Machine-learning estimates, not calculations

Task: estimate the surrogate r²SCAN result for diffusion of interstitial gallium in yttria (Y2O3) in Ia-3 (bixbyite, q=-1).
Answer: migration barrier 1.07 eV

Q: What does ML-predicted HSE give for diffusion of calcium-site niobium via calcium vacancies in calcium fluoride (CaF2) in Fm-3m (fluorite-type, q=-2)?
A: The migration barrier is 2.42 eV.

Task: estimate the ML-HSE result for a manganese–lithium defect pair (Mn_i–Li_i) in alpha-tin monoxide.
Answer: pairing energy (positive = bound) for Li_i• + Mn_i• -> (Li_i-Mn_i)•• 0.08 eV

Task: estimate the estimated HSE result for a nitrogen–niobium defect pair (N_i–Nb_Al) in corundum (aluminum oxide).
Answer: pairing energy (positive = bound) for Nb_Al•• + N_i• -> (Nb_Al-N_i)••• -0.49 eV

Q: What does estimated HSE give for a nitrogen–chlorine defect pair (N_O–Cl_O) in B1 magnesium oxide (remark: shallow levels aren't counted)?
A: The trap level E_t − E_v (4+/2+) is 0.09 eV.

Task: estimate the surrogate HSE result for a phosphorus–indium defect pair (P_Hf–In_Hf) in monoclinic hafnia.
Answer: pairing energy (positive = bound) for In_Hf′ + P_Hf′ -> (In_Hf-P_Hf)′′ 0.05 eV

Task: estimate the surrogate HSE result for a zirconium–boron defect pair (Zr_Ga–B_Ga) in wurtzite gallium nitride in P6_3mc.
Answer: pairing energy (positive = bound) for E_F at the VBM 0.12 eV

Task: estimate the surrogate HSE result for a beryllium–tin defect pair (Be_i–Sn_Al) in 2H-aluminum nitride (remark: shallow levels aren't counted).
Answer: trap level E_t − E_v (+/-) 4.58 eV

Q: What does surrogate HSE give for a calcium–aluminum defect pair (Ca_Ge–Al_Ge) in alpha-quartz germania in P3_121 (remark: shallow levels aren't counted)?
A: The trap level E_t − E_v (2+/+) is 0.44 eV.

Q: What does ML-predicted HSE give for a zinc–nitrogen defect pair (Zn_Si–N_O) in alpha-quartz silica in P3_221?
A: The pairing energy (positive = bound) for N_O× + Zn_Si′ -> (N_O-Zn_Si)′ is 1.82 eV.

Q: What does ML-predicted HSE give for an oxygen–strontium defect pair (O_i–Sr_Zr) in monoclinic zirconium dioxide in P2_1/c?
A: The pairing energy (positive = bound) for Sr_Zr× + O_i× -> (Sr_Zr-O_i)× is 1.5 eV.

Q: What does surrogate HSE give for a selenium–arsenic defect pair (Se_O–As_O) in disilicon dinitride oxide (Si2N2O) in Cmc2_1 (remark: shallow levels aren't counted)?
A: The trap level E_t − E_v (+/0) is 1.53 eV.

Task: estimate the ML-predicted HSE result for an oxygen–carbon defect pair (O_i–C_i) in alpha-germanium.
Answer: pairing energy (positive = bound) for C_i• + O_i× -> (C_i-O_i)• 1.19 eV

Task: estimate the estimated r²SCAN result for diffusion of arsenic-site oxygen via arsenic vacancies in gallium arsenide (GaAs) in F-43m (zinc-blende, q=0).
Answer: migration barrier 2.66 eV

Q: What does ML-HSE give for I on O's site next to Nb on Sn's site in rutile SnO2 in P42/mnm (remark: shallow levels aren't counted)?
A: The trap level E_t − E_v (4+/2+) is 0.2 eV.

Task: estimate the estimated HSE result for a fluorine–carbon defect pair (F_i–C_i) in β-gallium(III) oxide.
Answer: pairing energy (positive = bound) for C_i• + F_i′ -> (C_i-F_i)× 0.88 eV

Q: What does estimated HSE give for a sodium–gallium defect pair (Na_i–Ga_Si) in β-silicon carbide?
A: The pairing energy (positive = bound) for neutral defects is 2.66 eV.

Task: estimate the ML-predicted r²SCAN result for diffusion of interstitial carbon in YAG (Y3Al5O12) in Ia-3d (garnet, q=+4).
Answer: migration barrier 1.42 eV

Q: What does ML-estimated r²SCAN give for Ru migration by the interstitial mechanism in YOF in R-3m (rhombohedral, charge +2)?
A: The migration barrier is 2.04 eV.

Task: estimate the estimated HSE result for a silicon–sodium defect pair (Si_Ga–Na_Ga) in zinc-blende gallium phosphide (remark: shallow levels aren't counted).
Answer: trap level E_t − E_v (0/-) 0.33 eV

Q: What does ML-predicted HSE give for Al on Zr's site next to a vacancy of O in HfZrO4 in Pc (an ordered alloy)?
A: The pairing energy (positive = bound) for Al_Zr′ + V_O′′ -> (Al_Zr-V_O)′′′ is -0.25 eV.

Q: What does ML-predicted HSE give for a germanium–silver defect pair (Ge_Si–Ag_Si) in diamond cubic silicon in Fd-3m?
A: The pairing energy (positive = bound) for Ag_Si• + Ge_Si× -> (Ag_Si-Ge_Si)• is 0.14 eV.

Task: estimate the surrogate HSE result for N on O's site next to interstitial Cr in ZrSiO4 in I41/amd (remark: shallow levels aren't counted).
Answer: trap depth E_c − E_t (4+/3+) 6.03 eV

Task: estimate the estimated HSE result for interstitial C next to interstitial Cu in zinc-blende SiGe in F-43m (an ordered alloy).
Answer: pairing energy (positive = bound) for C_i′ + Cu_i• -> (C_i-Cu_i)× 1.13 eV